Properties predicted by machine learning for possibly hypothetical materials (not simulated directly).

With ML-r2SCAN+rVV10 with HSE06 band edges, we obtain for a film of R-3m KTbS2(10-11) on R3m ZrCl2(0001) (remark: 4f levels left out) a valence band discontinuity ΔEv (positive if higher in KTbS2) of -1.0 eV. With ML-r2SCAN, from the Fermi surface, we obtain for Ca15Al4Ga2Pb18 (Pm-3) an average plasma frequency of 2.0 eV.